| Formula | Functional | Remark | Separation work [J/m2] |
|---|---|---|---|
| CrSb(10-10)/KLaTe$_2$(10-14) | ML-r2SCAN+rVV10 | this method failed a lab check | 0.53 |